Formula; Space group; Method; Result
monoclinic TlRa2Sb3O8; No. 15; ML-DFT-HSE06; high-frequency relative permittivity 3.9
SrMg2RuH8; P-3m1; ML-DFT-r2SCAN; high-frequency dielectric constant ε_∞ (r2SCAN) 4.2
monoclinic Ti3Zr5Ca8Ba2O26; No. 6; ML-DFT-r2SCAN; high-frequency dielectric constant ε_∞ (r2SCAN) 4.5
monoclinic PbO5S; No. 15; ML-DFT-HSE06; high-frequency relative permittivity 3.3
C34H20; C2; ML-DFT-r2SCAN; high-frequency dielectric constant ε_∞ (r2SCAN) 3.4
monoclinic Al2Si2S7; No. 5; ML-DFT-r2SCAN; high-frequency dielectric constant ε_∞ (r2SCAN) 4.8
Sr2Ti4O9F2; C2/m; ML-DFT-HSE06; high-frequency relative permittivity 4.2
rhombohedral TlKS2; No. 166; ML-r2SCANh; high-frequency relative permittivity 5.8